These calculated values have been blurred a little, so none is exact

Y3Al5O12 (Ia-3d), migration of interstitial germanium, garnet, charge +2 / approximate r2SCAN / energy barrier for diffusion (excluding formation) (along [1 1 -1]) 1 eV
Si (Fd-3m), interstitial Zn in charge state 0, diamond-cubic / approximate HSE06 / migration enthalpy (in all three dimensions) 0.57 eV
SnO2 (P42/mnm), C_int in charge state +4, rutile / approximate r2SCAN / diffusion barrier (along [0 0 1]) 1.17 eV
La2O3, mobile interstitial W in the +2 charge state, hexagonal / approximate HSE06 / kinetic barrier to long-range diffusion (within the (0 0 1) plane) 2.39 eV